crystal  theory  remark  VBM of the film relative to the substrate [eV]
tetragonal palladium sulfide (001)/orthorhombic ruthenium diantimonide (010) heterointerface  ML-r2SCAN+rVV10 with HSE06 band edges  -  -0.31
α-CaF2(110)/tetragonal copper indium diselenide (101) heterointerface, lattice match 2  ML-r2SCAN+rVV10 with HSE06 band edges  -  -4.61
hexagonal gadolinium indate (11-20)/orthorhombic iron diselenide (101) heterointerface  ML-r2SCAN+rVV10 with HSE06 band edges  4f levels left out  -1.74
hexagonal magnesium telluride (11-20)/cubic strontium oxide (100) heterointerface, lattice match 2  ML-r2SCAN+rVV10 with HSE06 band edges  -  1.13
trigonal CaZn2P2(0001)/cubic cesium lead bromide (100) heterointerface, lattice match 2  ML-r2SCAN+rVV10 with HSE06 band edges  -  0.37
cubic zinc sulfide (110)/tetragonal cadmium silicon arsenide (110) heterointerface  ML-r2SCAN+rVV10 with HSE06 band edges  -  -1.39
M-GdNbO4(22-1)/cubic barium sulfide (100) heterointerface  ML-r2SCAN+rVV10 with HSE06 band edges  4f levels left out  -1.90
Fm-3m BaS(100) on F-43m GaAs(100)  ML-r2SCAN+rVV10 with HSE06 band edges  -  -1.90